Q: What does ML-r2SCAN meta-GGA give for Lu2U3SbN7 [P6_3/mmc]?
A: The net magnetization is 0.117 Bohr magnetons per atom.

Q: What does ML-r2SCAN meta-GGA give for Nb2FeRh4P [I4_1/amd]?
A: The net magnetization is 0.311 Bohr magnetons per atom.